Machine-learning estimates, not calculations

We ran estimated r2SCAN+rVV10 on I4/mmm Mn2Au(001) on Pm-3m SrMg(100) and found that its work of separation is 2.3 J/m².
We ran estimated r2SCAN+rVV10 on P4₂/mnm V₈N(110) on a Fm3̄m Co(100) substrate and found that its work of separation is 4.7 J/m².
When Pm3̄m TiRe(100) on an I4/mmm SrGa₄(103) substrate is calculated with estimated r2SCAN+rVV10, the work of separation is 3.3 J/m².
We ran estimated r2SCAN+rVV10 on Fm-3m BaF2(111) on Fm-3m CdF2(111) and found that its work of separation is 0.6 J/m².
We ran estimated r2SCAN+rVV10 on P63/mmc Hf2S(0001) on R-3m CdCl2(0001) (remark: this method failed a lab check: work of separation) and found that its work of separation is 1.7 J/m².
We ran estimated r2SCAN+rVV10 on Fm3̄m ZrB₁₂(110) on a Pnma Ru₂Si(010) substrate and found that its work of separation is 4.4 J/m².
When Fm3̄m Ag(110) on a P4₂/n Nb₃Si(100) substrate is calculated with estimated r2SCAN+rVV10, the work of separation is 2.5 J/m².
We ran estimated r2SCAN+rVV10 on Pnnm FeAs₂(010) on a Pm3̄m CsCl(110) substrate and found that its work of separation is 0.2 J/m².
When Pnma Pt₃Ge₂(100) on an I4̄2m Cu₂ZnGeSe₄(101) substrate is calculated with estimated r2SCAN+rVV10 (remark: this method failed a lab check: work of separation), the work of separation is 1.8 J/m².
We ran estimated r2SCAN+rVV10 on P6₃/mmc Zn(0001) on a Pnma PtGe(001) substrate and found that its work of separation is 1.7 J/m².
When Fm-3m LaS(100) on Fm-3m Ag(110) is calculated with estimated r2SCAN+rVV10, the work of separation is 1.4 J/m².
We ran estimated r2SCAN+rVV10 on P3̄m1 Co₂AlSi₂(011̄1) on a Fm3̄m LaSe(100) substrate and found that its work of separation is 1.6 J/m².
When I4/mmm TiH₂(101) on a Pm3̄m NbRh₃(100) substrate is calculated with estimated r2SCAN+rVV10, the work of separation is 3.9 J/m².
When P6/mmm YGa₂(101̄1) on a Pnma Co₂Si(101) substrate is calculated with estimated r2SCAN+rVV10, the work of separation is 3.4 J/m².
When Immm V₃B₄(001) on an I4₁md TaP(101) substrate is calculated with estimated r2SCAN+rVV10, the work of separation is 4.2 J/m².
We ran estimated r2SCAN+rVV10 on P6/mmm HfB₂(0001) on a Pm3̄m VIr₃(111) substrate and found that its work of separation is 6.2 J/m².
We ran estimated r2SCAN+rVV10 on Fm3̄m Ag(111) on a R3̄m GeSb₂Te₄(0001) substrate (remark: this method failed a lab check: work of separation) and found that its work of separation is 0.8 J/m².
We ran estimated r2SCAN+rVV10 on Im3̄m Fe(110) on a Pm3̄m LuMg(111) substrate and found that its work of separation is 3.1 J/m².
When P6₃/mmc Ru(0001) on a R3̄c FeBO₃(0001) substrate is calculated with estimated r2SCAN+rVV10 (remark: this method failed a lab check: work of separation), the work of separation is 1.7 J/m².
When P6₃/mmc Hf(0001) on a P6/mmm FeSn(0001) substrate is calculated with estimated r2SCAN+rVV10, the work of separation is 4.1 J/m².
When the Ir(001)–TaN(001) (rock salt type) interface is calculated with estimated r2SCAN+rVV10 (remark: this method has passed no lab check, and failed one on pairs that react), the work of separation is 4.9 J/m².
When I4̄2d SiO₂(101) on a Pbcn AlTaO₄(010) substrate is calculated with estimated r2SCAN+rVV10, the work of separation is 2.6 J/m².
We ran estimated r2SCAN+rVV10 on P6₃/mmc Zr(0001) on an Immm Nb₃B₄(001) substrate and found that its work of separation is 4.3 J/m².
When I4₁/amd Sn(101) on an I4/mmm In(110) substrate is calculated with estimated r2SCAN+rVV10, the work of separation is 1 J/m².
When Fm-3m Rh2P(111) on Pmn21 Ag3PS4(010) is calculated with estimated r2SCAN+rVV10 (remark: this method failed a lab check: work of separation), the work of separation is 1.4 J/m².
We ran estimated r2SCAN+rVV10 on Pnma SrNbO₃(010) on an I4/mmm Ba₂ZrO₄(001) substrate (remark: this method failed a lab check: work of separation) and found that its work of separation is 2.9 J/m².
We ran estimated r2SCAN+rVV10 on Fd3̄m LaRh₂(110) on an I4/mmm TiAl₃(112) substrate and found that its work of separation is 3.5 J/m².
We ran estimated r2SCAN+rVV10 on the Ti(0001)–C40-structured NbSi₂(112̄1) interface (remark: this method has passed no lab check, and failed one on pairs that react) and found that its work of separation is 4.4 J/m².
We ran estimated r2SCAN+rVV10 on Fm-3m YP(100) on Pm-3m BaSnO3(100) (remark: this method failed a lab check: work of separation) and found that its work of separation is 2.1 J/m².
We ran estimated r2SCAN+rVV10 on P63/mcm Hf5Ge3(10-11) on R-3m RbTbS2(10-14) (remark: this method failed a lab check: work of separation) and found that its work of separation is 1.6 J/m².
When Fm3̄m Ni(100) on a Pm3̄m HfRu(111) substrate is calculated with estimated r2SCAN+rVV10, the work of separation is 4.2 J/m².
When Pm3̄n Mo₃Ge(100) on a P6/mmm YCo₅(101̄0) substrate is calculated with estimated r2SCAN+rVV10, the work of separation is 4.6 J/m².